Surrogate-model predictions

A lithium–hydrogen defect pair (Li_i–H_i) in diamond-cubic germanium (Fd-3m, No. 227) was studied in ML-estimated HSE06 hybrid DFT, where its binding energy (positive if they attract) (H_i(-1) + Li_i(+1) → H_i–Li_i(0)) equals 0.92 eV.